| Compound | Symmetry | Functional | Hole density of states mass [m_e] |
|---|---|---|---|
| monoclinic C13H15ClN2O2 | C2/c | ML-r²SCAN+rVV10 | 9.0 |
| triclinic Rb4Fe3O6 | P-1 | ML-r²SCAN+U | 14.4 |